Crystal & Symmetry & System & Functional & Remark & Result \\
\hline
glassy germanium-boron-tellurium-selenium (18 at.% Ge, 26 at.% B, 25 at.% Te and 31 at.% Se) & - & - & ML-r²SCAN & a learned potential made the glass & static dielectric constant 12.4 \\
tetragonal Zr3Nb3C2N & P4/mmm, no. 123 & neutral nitrogen vacancy (V_N), N-rich growth conditions & ML-r²SCAN & - & formation energy 3.68 eV \\